Within ML-r2SCAN+rVV10 with HSE06 band edges, V_Se in Ag2CdSiTeSe3 (Cm) (remark: further charges may be stable) is found to have a (0/−) CTL above the VBM of 0.99 eV.
Within ML-r2SCAN with HSE06 band edges, Ni_Zn in Ca5ZnO6 (C2/m) (remark: further charges may be stable) is found to have a (0/−) CTL above the VBM of 4.36 eV.
Within ML-HSE06, V_Sb in Sr3NiSb2O9 (P63/mmc) (remark: further charges may be stable) is found to have a (0/−) CTL above the VBM of 1.62 eV.
Within ML-DD-RSH-CAM, V_Ag in Ag3Au3Ta2Te8 (R3m) (remark: further charges may be stable) is found to have a (0/−) CTL above the VBM of 0.08 eV.
Within ML-r2SCAN with HSE06 band edges, C_N in InGa3N4 (Cm) (remark: further charges may be stable) is found to have a (0/−) CTL above the VBM of 0.67 eV.
Ca_Pr in Ca2Pr2Se5 (P-3m1) was studied in ML-r2SCAN+rVV10 with HSE06 band edges (remark: further charges may be stable; 4f levels left out), where its (0/−) CTL above the VBM equals 0.25 eV.
Within ML-r2SCAN+rVV10 with HSE06 band edges, V_Pb in Li2PbSnCl8 (P-1) (remark: further charges may be stable) is found to have a (0/−) CTL above the VBM of 1.25 eV.
Within ML-r2SCAN with HSE06 band edges, V_Ac in LiAcOBr2 (P4/nmm) (remark: further charges may be stable) is found to have a (0/−) CTL above the VBM of 1.38 eV.
Within ML-HSE06, Co_Mg in MgZnO2 (Pmc21) (remark: further charges may be stable) is found to have a (0/−) CTL above the VBM of 4.31 eV.
Within ML-DD-RSH-CAM, V_O in Sr2YHO3 (P4/nmm) (remark: further charges may be stable) is found to have a (0/−) CTL above the VBM of 5.57 eV.
N_Se in La3CuGeSe7 (P63) was studied in ML-r2SCAN+rVV10 with HSE06 band edges (remark: further charges may be stable), where its (0/−) CTL above the VBM equals 0.37 eV.
Within ML-DD-RSH-CAM, F_Se in AgGa2SbSe2 (I-4m2) (remark: further charges may be stable) is found to have a (0/−) CTL above the VBM of 0.67 eV.
Within ML-r2SCAN with HSE06 band edges, C_P in Ba3(NdO3)P (P63/mmc) (remark: further charges may be stable; 4f levels left out) is found to have a (0/−) CTL above the VBM of 1.16 eV.
Ni_W in Zn2WO4 (C2/c) was studied in ML-r2SCAN with HSE06 band edges (remark: further charges may be stable), where its (0/−) CTL above the VBM equals 0.24 eV.
Within ML-HSE06, F_O in Al2SiO5 (Pnma) (remark: further charges may be stable) is found to have a (0/−) CTL above the VBM of 5.71 eV.
Within ML-DD-RSH-CAM, Ca_Rb in TlRbS2 (R-3m) (remark: further charges may be stable) is found to have a (0/−) CTL above the VBM of 2.08 eV.
Within ML-r2SCAN with HSE06 band edges, S_O in Sn3GeO8 (Immm) (remark: further charges may be stable) is found to have a (0/−) CTL above the VBM of 3.61 eV.
Within ML-HSE06, Cr_Zr in K3La3ZrO8 (R-3m) (remark: further charges may be stable) is found to have a (0/−) CTL above the VBM of 2.18 eV.
V_Nb in NbS2F2 (P-1) was studied in ML-HSE06 (remark: further charges may be stable), where its (0/−) CTL above the VBM equals 0.92 eV.
Within ML-HSE06, N_Te in Mg2Te3 (C2/c) (remark: further charges may be stable) is found to have a (0/−) CTL above the VBM of 0.07 eV.
F_O in diiodine trioxide (Fdd2) was studied in ML-r2SCAN with HSE06 band edges (remark: further charges may be stable), where its (0/−) CTL above the VBM equals 1.73 eV.
Within ML-HSE06, V_Fr in FrSbH2Cl8 (P-1) (remark: further charges may be stable) is found to have a (0/−) CTL above the VBM of 1.02 eV.
N on P's site in ZnP2 (P43212) was studied in ML-HSE06 (remark: further charges may be stable), where its (0/−) CTL above the VBM equals 1.94 eV.
K_Ba in Ba2GaGeN (P21/m) was studied in ML-r2SCAN+rVV10 with HSE06 band edges (remark: further charges may be stable), where its (0/−) CTL above the VBM equals 0.00 eV.